Estimates, from a fitted model

Columns: ML-estimated band gap [eV]; ML-estimated energy of formation [eV per atom]; ML-estimated Debye temperature [K]
Nd3.32Bi0.68BrCl3O4 (No. 129), 3.77 -3.02 268
TlBO3 (No. 62), 2.78 -1.74 344
Ag4Gd4Rb2Te9, 1.21 -1.12 161
Si0.8Ge0.2Ru, 0.26 -0.60 461
EuCu3Fe2.8Ga1.2O12, 0.74 -1.65 514
AlO12, 3.12 -0.41 297
Al0.95Y0.05N, 5.52 -1.63 863
Sr4SbAsO (No. 107), 1.41 -1.75 256